# Surrogate-model predictions for possibly hypothetical materials

We ran ML-r²SCAN on Sr7Ga3Sn2 (P2/m) and found that its visible light transmission (VLT) through a 10 nm film is 32.4 %.
We ran ML-r²SCAN on Zr₁₁Ir₄Zn₉ (Cmmm) and found that its visible light transmission (VLT) through a 10 nm film is 20.4 %.
We ran ML-r²SCAN on Ni₂CuTe₄ (P-1) and found that its visible light transmission (VLT) through a 10 nm film is 34.2 %.
When Ag₂Zn (P2₁/m) is calculated with ML-r²SCAN, the visible light transmission (VLT) through a 10 nm film is 37.4 %.
When MgZrAlPd₉Au₄ (P-1) is calculated with ML-r²SCAN, the visible light transmission (VLT) through a 10 nm film is 20.3 %.
When Al₄Ga₈Ag₃Ir₁₀Rh₅ (P1) is calculated with ML-r²SCAN, the visible light transmission (VLT) through a 10 nm film is 24.4 %.
We ran ML-r²SCAN on CeZn (P4/mmm) and found that its visible light transmission (VLT) through a 10 nm film is 23.1 %.
We ran ML-r²SCAN on SrZn₉In₃ (C2/m) and found that its visible light transmission (VLT) through a 10 nm film is 12.5 %.
We ran ML-r²SCAN on BaSrTi9Nb4Al12 (C2/m) and found that its visible light transmission (VLT) through a 10 nm film is 22.3 %.
We ran ML-r²SCAN on Mg₂Ru₃Si (P4/mmm) and found that its visible light transmission (VLT) through a 10 nm film is 46.8 %.
We ran ML-r²SCAN on SrRhBi (P-6m2) and found that its visible light transmission (VLT) through a 10 nm film is 37.4 %.
We ran ML-r²SCAN on LiLuMn₈C₆ (P4/mmm) and found that its visible light transmission (VLT) through a 10 nm film is 26.7 %.
We ran ML-r²SCAN on Nb2Ni2Pt (P4/mbm) and found that its visible light transmission (VLT) through a 10 nm film is 15.9 %.
We ran ML-r²SCAN on Ba₂Pt₃PbMg₄ (P-4m2) and found that its visible light transmission (VLT) through a 10 nm film is 33.6 %.
We ran ML-r²SCAN on Ti₅GeSb₂ (I4/mcm) and found that its visible light transmission (VLT) through a 10 nm film is 32.3 %.
We ran ML-r²SCAN on Mg₃Pd₇Si₄ (C2/m) and found that its visible light transmission (VLT) through a 10 nm film is 28.6 %.